* rhombohedral CaCdS2 [R-3m, no. 166], neutral S vacancy, μ_S at the S-rich limit: ML-r2SCAN ΔE_f 3.61 eV
* cubic CoP [P2_13, no. 198], neutral P vacancy, μ_P at the P-rich limit: ML-r2SCAN ΔE_f 1.54 eV
* tetragonal V2Ru3Zn [P4/mmm, no. 123], neutral Zn vacancy, μ_Zn at the Zn-rich limit: ML-r2SCAN ΔE_f 2.08 eV
* cubic MgTiNiZn [F-43m, no. 216], neutral Ti vacancy, μ_Ti at the Ti-rich limit: ML-r2SCAN ΔE_f 1.80 eV
* AgBi2ScS5 [Cmc21], neutral S vacancy, S-rich: ML-r2SCAN ΔE_f 1.43 eV
* orthorhombic AlNbO4 [Pbcn, no. 60], neutral O vacancy, μ_O at the O-rich limit: ML-r2SCAN ΔE_f 6.23 eV
* orthorhombic SCrP [Pnma, no. 62], neutral P vacancy, μ_P at the P-rich limit: ML-r2SCAN ΔE_f 2.22 eV
* tetragonal Zn5Se4S [P4_2/nmc, no. 137], neutral S vacancy, μ_S at the S-rich limit: ML-r²SCAN+rVV10 ΔE_f 3.92 eV
* cubic Zn2Si3O8 [P4_332, no. 212], neutral Si vacancy, μ_Si at the Si-rich limit: ML-r2SCAN ΔE_f 13.76 eV
* monoclinic Rb2Sc3CsSe6 [C2/m, no. 12], neutral Se vacancy, μ_Se at the Se-rich limit: ML-r2SCAN ΔE_f 4.34 eV
* monoclinic TbGaO3 [Cm, no. 8], neutral Ga vacancy, μ_Ga at the Ga-rich limit: ML-r2SCAN ΔE_f 8.57 eV
* tetragonal CdSnP2 [I-42d, no. 122], neutral Cd vacancy, μ_Cd at the Cd-rich limit: ML-r2SCAN ΔE_f 3.00 eV
* hexagonal V3Al9In [P6_3/mmc, no. 194], neutral vanadium vacancy, μ_V at the V-rich limit: ML-r2SCAN ΔE_f 1.91 eV
* Lu2Ni21B6 [Fm-3m], neutral B vacancy, B-rich: ML-r2SCAN ΔE_f 2.14 eV
* monoclinic Sc6Ti4CoMo3Se2 [Cm, no. 8], neutral Sc vacancy, μ_Sc at the Sc-rich limit: ML-r2SCAN ΔE_f 2.14 eV
* hexagonal Co2Al5 [P6_3/mmc, no. 194], neutral Al vacancy, μ_Al at the Al-rich limit: ML-r2SCAN ΔE_f 2.05 eV
* monoclinic Na2TiSb2Te6 [C2/m, no. 12], neutral Sb vacancy, μ_Sb at the Sb-rich limit: ML-r²SCAN+rVV10 ΔE_f 1.48 eV
* monoclinic Cu2MgSiO3S [Cm, no. 8], neutral S vacancy, μ_S at the S-rich limit: ML-r2SCAN ΔE_f 3.33 eV
* Ca2IrTaO6 [C2/m], neutral O vacancy, O-rich: ML-r2SCAN ΔE_f 4.53 eV
* Ca2AgAsBr2 [P63/mmc], neutral Br vacancy, Br-rich: ML-r²SCAN+rVV10 ΔE_f 4.05 eV
* SrMg2N2 [I4/mcm], neutral N vacancy, N-rich: ML-r2SCAN ΔE_f 3.63 eV
* monoclinic CaLaYTe4 [C2, no. 5], neutral Y vacancy, μ_Y at the Y-rich limit: ML-r2SCAN ΔE_f 6.68 eV
* Nb3AlC2 [P63/mmc], neutral C vacancy, C-rich: ML-r2SCAN ΔE_f 1.33 eV
* tetragonal BeAs2 [I4_122, no. 98], neutral As vacancy, μ_As at the As-rich limit: ML-r²SCAN+rVV10 ΔE_f 2.05 eV